Approximate values from a learned model for materials that may not exist.

[ML-r2SCAN+rVV10] Au (111) deposited on Pt (100) (remark: this method failed a lab check): work of separation = 3.39 J/m²
[ML-r2SCAN+rVV10] I4/mcm BaTe2(100) on R-3m Sb2Te2Se(0001) (remark: this method failed a lab check): work of separation = 0.32 J/m²
[ML-DFT (r2SCAN)] InK2IO6 (Fm-3m): predicted band gap = 0.52 eV
[ML-DFT (r2SCAN)] SnGaTi6 (Amm2), (001) facet: work function = 4.13 eV
[ML-DFT (r2SCAN)] RuGe9O20 (P3221): formation energy = -1.62 eV per atom
[ML-DFT (r2SCAN)] glassy La-Mg-Si-O (cation ratio La:Mg:Si = 64:24:12) (remark: a learned potential made the glass): static dielectric constant = 21.0
[ML-r2SCAN on a learned potential's paths] molybdenum disilicide (MoSi2) (I4/mmm), Si(i) migration, path: the easiest: migration barrier = 0.48 eV
[ML-DFT (r2SCAN)] glassy nickel-molybdenum-silicon-phosphorus (39 at.% Ni, 21 at.% Mo, 33 at.% Si and 7 at.% P) (remark: a learned potential made the glass): formation energy = -0.32 eV/atom